A fitted model's guesses for possibly hypothetical materials:

Crystal & Space group & System & Theory & Wavenumber below which vibrational modes carry 90% of the heat current [cm-1] \\
\hline
Cs$_{3}$Cd$_{2}$Cl$_{7}$ & I4/mmm & at 300 K & ML-r2SCAN+rVV10 & 113 \\
LuCoO$_{3}$ & P2$_{1}$/c & at 300 K & ML-r2SCAN+U & 198 \\
Rb2SnF6 & P42/mnm & at 300 K & ML-r2SCAN & 184 \\
Y$_{2}$Ni$_{2}$O$_{5}$ & C2/m & at 300 K & ML-r2SCAN+U & 243 \\
CdBaSe2 & Pmc21 & at 300 K & ML-r2SCAN & 92 \\
HgAl$_{4}$O$_{7}$ & Pmn2$_{1}$ & at 300 K & ML-r2SCAN & 443 \\
Ba2B2O5 & P21/c & at 300 K & ML-r2SCAN & 102 \\
AgCa$_{4}$O$_{4}$Cl & P4/n & at 300 K & ML-r2SCAN+rVV10 & 317 \\
BaSr$_{5}$S$_{6}$ & C2/m & at 300 K & ML-r2SCAN+rVV10 & 111 \\
Y2Hf2O5Se2 & I4/mmm & at 300 K & ML-r2SCAN & 216 \\
Sr3Al2Zr6O18 & P6/mcc & at 300 K & ML-r2SCAN & 234 \\
CdGaInSe4 & I-4 & at 300 K & ML-r2SCAN & 59.9 \\
Zr$_{4}$Cd$_{3}$CuF$_{24}$ & P-1 & at 300 K & ML-r2SCAN & 216 \\
Rb$_{2}$Gd$_{4}$Na$_{4}$S$_{9}$ & C2/m & at 300 K & ML-r2SCAN & 110 \\
monoclinic ZnGeS3 & P2_1/m, No. 11 & at 300 K & ML-r2SCAN+rVV10 & 122 \\
PbInGaSe4 & I-4 & at 300 K & ML-r2SCAN+rVV10 & 88 \\
Ra$_{2}$NiGe$_{2}$O$_{7}$ & P-42$_{1}$m & at 300 K & ML-r2SCAN+U & 147 \\
monoclinic AgNd2RuO6 & P2_1/c, No. 14 & at 300 K & ML-r2SCAN & 198 \\
SrZnOTe & P6$_{3}$mc & at 300 K & ML-r2SCAN+rVV10 & 118 \\
KYO$_{2}$ & R-3m & at 300 K & ML-r2SCAN & 212 \\
La(SO4)Cl & P21/c & at 300 K & ML-r2SCAN & 254 \\
Ag3(MnO3)2 & P-1 & at 300 K & ML-r2SCAN+rVV10 & 302 \\
BAsO$_{3}$Se & P1 & at 300 K & ML-r2SCAN & 232 \\
NaGdCoWO6 & P21 & at 300 K & ML-r2SCAN+U & 144 \\
Ba$_{5}$PbO$_{6}$ & C2/m & at 300 K & ML-r2SCAN & 256 \\
NaNd$_{2}$RuO$_{6}$ & P2$_{1}$/c & at 300 K & ML-r2SCAN & 136 \\
Mg$_{6}$CuPb$_{2}$F$_{18}$ & I-4m2 & at 300 K & ML-r2SCAN & 291 \\
Y$_{4}$Si$_{2}$SnRu$_{2}$O$_{15}$ & C2/c & at 300 K & ML-r2SCAN & 235 \\
Rb2LiAuCl6 & I4/mmm & at 300 K & ML-r2SCAN+rVV10 & 107 \\
MgScZnGaO$_{5}$ & Cmme & at 300 K & ML-r2SCAN & 212 \\
MgSiN$_{2}$ & I-42d & at 300 K & ML-r2SCAN & 331 \\
Ag$_{2}$CdIn$_{2}$S$_{5}$ & Cm & at 300 K & ML-r2SCAN & 103 \\